Estimates from a network trained on simulations for known or invented materials (not simulated directly):

amorphous Si29B41N21O9 (2.638 g/cc) / ML-r2SCAN+rVV10 (remark: a learned potential made the glass) / modulus of elasticity 201 GPa